Surrogate-model predictions

{"compound": "film of Nb(110) on Li3PO4(110)", "method": "ML-estimated r²SCAN+rVV10", "remark": "this method failed a lab check: work of separation", "work of separation [J m-2]": 0.81}
{"compound": "film of BaMoO3(110) on BiOBr(001)", "method": "ML-estimated r²SCAN+rVV10", "remark": "this method failed a lab check: work of separation", "work of separation [J m-2]": 0.54}
{"compound": "film of ZrRu(100) on ZrW2(100)", "method": "ML-estimated r²SCAN+rVV10", "work of separation [J m-2]": 5.22}
{"compound": "Ag(111) deposited on RuB2(210)", "method": "ML-estimated r²SCAN+rVV10", "remark": "this method has passed no lab check, and failed one on pairs that react", "work of separation [J m-2]": 2.45}
{"compound": "Cu(111) deposited on CeO2(111)", "method": "ML-estimated r²SCAN+rVV10", "remark": "this method failed a lab check: a work of adhesion's change between two substrates", "work of separation [J m-2]": 1.4}
{"compound": "P6/mmm LaZn5(0001) on F-43m ZnS(110)", "method": "ML-estimated r²SCAN+rVV10", "remark": "this method failed a lab check: work of separation", "work of separation [J m-2]": 1.05}
{"compound": "film of TiSb2(110) on CuAu3(111)", "method": "ML-estimated r²SCAN+rVV10", "work of separation [J m-2]": 2.23}
{"compound": "film of CaTe(100) on TiO2(100) (P42/mnm)", "method": "ML-estimated r²SCAN+rVV10", "work of separation [J m-2]": 0.82}
{"compound": "film of FeNi3(100) on Co2B(211)", "method": "ML-estimated r²SCAN+rVV10", "work of separation [J m-2]": 4.6}
{"compound": "film of bcc W(110) on hexagonal ZnS(0001)B", "method": "ML-estimated r²SCAN+rVV10", "remark": "this method failed a lab check: work of separation", "work of separation [J m-2]": 2.14}
{"compound": "I4/mcm Ta2Ni(110) on Pm-3m YZn(100)", "method": "ML-estimated r²SCAN+rVV10", "work of separation [J m-2]": 3.88}
{"compound": "film of Ti2O3(0001) on ScS(100)", "method": "ML-estimated r²SCAN+rVV10", "work of separation [J m-2]": 1.19}
{"compound": "film of MgCl2(0001) on MnTe(0001)", "method": "ML-estimated r²SCAN+rVV10", "work of separation [J m-2]": 0.11}
{"compound": "film of Pt(111) on BaMg2Bi2(10-11)", "method": "ML-estimated r²SCAN+rVV10", "remark": "this method failed a lab check: work of separation", "work of separation [J m-2]": 1.87}
{"compound": "film of hexagonal La(0001) on YB2(10-11)", "method": "ML-estimated r²SCAN+rVV10", "work of separation [J m-2]": 2.19}
{"compound": "Fd-3m LaRh2(111) on Im-3m Mo(100)", "method": "ML-estimated r²SCAN+rVV10", "work of separation [J m-2]": 3.56}